| compound | space group | system | method | remark | result |
|---|---|---|---|---|---|
| Ag1 Ba1 La1 S3 | Pnma | - | ML-r2SCAN+rVV10 | - | effective mass of electrons 0.9 m0 |
| Cu2 Mn1 S2 Se2 Sn1 | C2 | In_Mn center | ML-DD-RSH-CAM | further charges may be stable | charge-state transition level (0/1-) referenced to the VBM 1.6 eV |